Estimated by a model fitted to DFT

Q: What does ML-HSE06 give for Li at a Ge site next to P at an O site in argutite (GeO2)?
A: The binding energy (positive if they attract) (Li_Ge(-3) + P_O(0) → Li_Ge–P_O(-3)) is 0.46 eV.

Q: What does estimated HSE06 give for the nearest-neighbour configuration of interstitial Cr and an empty O lattice site in beta-Ga2O3 (C2/m)?
A: The stabilization energy of the pair in v_O(+2) + Cr_i(+3) → v_O–Cr_i(+5) is -1.51 eV.

Q: What does ML-predicted HSE06 give for a beryllium atom occupying a carbon site next to a Sc_C substitution in 4H-SiC (remark: shallow levels aren't counted)?
A: The ε(-1/-2) − E_V is 2.24 eV.

Task: estimate the ML-estimated HSE06 result for one H atom in an interstitial position next to the Se_O substitutional defect in monoclinic ZrO2 (P21/c) (remark: shallow levels aren't counted).
Answer: position of the +3/+1 level above the VBM 1.52 eV